compound & symmetry & method & remark & result \\
\hline
tetragonal NdOBr(001)/tetragonal K2HgO2(001) stack, fit 2 & - & ML-r²SCAN+rVV10 with HSE06 band edges & 4f levels left out & VBM of NdOBr relative to K2HgO2 -3.71 eV \\
GdCsF4 & Pmma & ML-r²SCAN+rVV10 & - & shear modulus 19.0 GPa \\
Na2O2 & Immm & ML-r²SCAN & - & mean linear CTE at 300 K 26.3 ppm/K \\
ordered MgSe0.5S0.5 & Pna2_1 & ML-HSE06 & - & electronic part of the relative permittivity (ε_el) 3.98 \\